an InAlN (In content 25%)/In0.0625Al0.25Ga0.6875N heterostructure, (0001) orientation, at the in-plane lattice constant of GaN was studied in ML-HSE06 + SOC, where its estimated second layer's gap equals 3.46 eV.
Within ML-HSE06 + SOC, an InP/Al0.6875Ga0.3125As0.5Sb0.5 heterostructure, (001) orientation, at the in-plane lattice constant of InAs0.75P0.25 is found to have an estimated second layer's gap of 1.34 eV.
Within ML-HSE06 + SOC, a GeSn (Sn content 12.5%)/Si0.65625Ge0.25Sn0.09375 heterostructure, (001) orientation, at the in-plane lattice constant of Ge is found to have an estimated second layer's gap of 0.70 eV.
an AlAsSb (Sb content 93.75%)/Cd0.3125Mg0.6875S0.4375Se0.5625 heterostructure, (001) orientation, at the in-plane lattice constant of In0.75Al0.25As was studied in ML-HSE06 + SOC, where its estimated second layer's gap equals 2.83 eV.
a ZnO/Mg0.1875Cd0.1875Zn0.625O heterostructure, (0001) orientation, at the in-plane lattice constant of Al0.0625Ga0.9375N was studied in ML-HSE06 + SOC, where its estimated second layer's gap equals 2.36 eV.
a Ge/CdS heterostructure, (001) orientation, at the in-plane lattice constant of InP was studied in ML-HSE06 + SOC, where its estimated second layer's gap equals 2.06 eV.
a Si/AlAsSb (Sb content 12.5%) heterostructure, (001) orientation, at the in-plane lattice constant of Si was studied in ML-HSE06 + SOC, where its estimated second layer's gap equals 1.06 eV.
Within ML-HSE06 + SOC, AlAs0.5Sb0.5/In0.5Al0.25Ga0.25P on InP(001) is found to have an estimated second layer's gap of 1.68 eV.
Within ML-HSE06 + SOC, a SiGe (Ge content 87.5%)/InAlP (In content 12.5%) heterostructure, (001) orientation, at the in-plane lattice constant of Si0.125Ge0.875 is found to have an estimated second layer's gap of 1.86 eV.
Within ML-HSE06 + SOC, an In0.3125Ga0.6875P0.4375Sb0.5625/GaP heterostructure, (001) orientation, at the in-plane lattice constant of InP is found to have an estimated second layer's gap of 0.77 eV.
Within ML-HSE06 + SOC, an InAsSb (Sb content 25%)/InGaSb (In content 6.25%) heterostructure, (001) orientation, at the in-plane lattice constant of AlSb is found to have an estimated second layer's gap of 0.402 eV.
Within ML-HSE06 + SOC, an InGaP (In content 6.25%)/In0.125Al0.125Ga0.75P heterostructure, (001) orientation, at the in-plane lattice constant of In0.0625Ga0.9375P is found to have an estimated second layer's gap of 2.19 eV.